Properties predicted by machine learning for real and hypothetical materials (not simulated directly):

When melt-quenched amorphous As16Ge26Se51Si7 is calculated with an ML model of a learned potential, the mass density (ρ) is 4.20 g/cm3. We ran an ML model of a learned potential on melt-quenched amorphous Ga18S59Sb23 and found that its mass density (ρ) is 3.85 g/cm3. When melt-quenched amorphous Si0.46Y0.37Sc0.09Al0.08O1.73 is calculated with an ML model of a learned potential, the mass density (ρ) is 3.62 g/cm3. We ran an ML model of a learned potential on amorphous Ga35Sb6Si9Se50 and found that its mass density (ρ) is 4.49 g/cm3. When melt-quenched amorphous Ga18Ge16Se47Te19 is calculated with an ML model of a learned potential, the mass density (ρ) is 4.70 g/cm3. We ran an ML model of a learned potential on amorphous Ta62Si23Sc15 oxide and found that its mass density (ρ) is 5.48 g/cm3. We ran an ML model of a learned potential on amorphous Ge24Se57Te19 and found that its mass density (ρ) is 4.30 g/cm3. When melt-quenched amorphous Ge25Se23Te52 is calculated with an ML model of a learned potential, the mass density (ρ) is 4.93 g/cm3. When melt-quenched amorphous Ta0.6Si0.25Y0.15O2.225 is calculated with an ML model of a learned potential, the mass density (ρ) is 5.63 g/cm3. When melt-quenched amorphous Al9As8Sb17Te66 is calculated with an ML model of a learned potential, the mass density (ρ) is 5.61 g/cm3. We ran an ML model of a learned potential on melt-quenched amorphous SiScOxNy (Si:Sc = 85:15, O:N = 82:18) and found that its mass density (ρ) is 2.56 g/cm3. We ran an ML model of a learned potential on melt-quenched amorphous As31Se7Si25Te37 and found that its mass density (ρ) is 4.34 g/cm3. When melt-quenched amorphous YSiLaOxNy (Y:Si:La = 69:23:8, O:N = 78:22) is calculated with an ML model of a learned potential, the mass density (ρ) is 4.80 g/cm3. We ran an ML model of a learned potential on amorphous La52S42Ti6 oxynitride with 33% N and found that its mass density (ρ) is 5.09 g/cm3. We ran an ML model of a learned potential on amorphous Te73Al27 oxynitride with 19% N and found that its mass density (ρ) is 4.40 g/cm3. We ran an ML model of a learned potential on melt-quenched amorphous Al12As15Sb15Te58 and found that its mass density (ρ) is 5.40 g/cm3.